Surrogate-model predictions

cuprite Cu2O, nearest-neighbor pair of nitrogen on the oxygen site and a Ge_Cu substitution by ML-HSE06 => charge-neutral pair binding energy 2.05 eV